Machine-learning estimates, not calculations

| compound | space group | case | theory | remark | result |
|---|---|---|---|---|---|
| beta-Ga2O3 | C2/m | complex of a Ti_Ga substitution and a gallium atom at an interstitial site | ML-predicted HSE06 | shallow levels aren't counted | location of ε(+4/+3) above the valence band edge 2.2 eV |
| wurtzite GaN | - | Mo_Ga-Si_Ga pair | ML-HSE06 | shallow levels aren't counted | location of ε(+2/+1) above the valence band edge 2.02 eV |
| α-Al2O3 | R-3c | complex of one Ni atom in place of a host Al atom and La substituting for Al at nearest-neighbour separation | ML-predicted HSE06 | - | binding energy for E_F pinned at mid-gap 0.24 eV |
| ZnSe | F-43m | gallium migration by the vacancy mechanism, zinc-blende, on Se's site, paired with a vacancy of Se, charge +1 | ML-estimated r2SCAN | - | migration enthalpy 1.77 eV |
| monoclinic HfO2 | - | interstitial N paired with a Na interstitial | estimated HSE06 | - | pair binding energy (N_i(-1) + Na_i(+1) → N_i–Na_i(0)) 0.59 eV |
| AlN | P63mc | 0 state of C in interstitial configuration, wurtzite | ML-estimated r2SCAN | - | energy barrier for diffusion (excluding formation) 1.86 eV |
| AlAs | F-43m | +2 state of interstitial S atoms, zinc-blende | ML-r2SCAN | - | rate-limiting migration barrier 1.3 eV |
| rutile GeO2 | P42/mnm | S at a site normally held by O immediately neighbouring a single Si atom replacing Ge | ML-predicted HSE06 | - | energy gain upon S_O(0) + Si_Ge(0) → S_O–Si_Ge(0) -0.14 eV |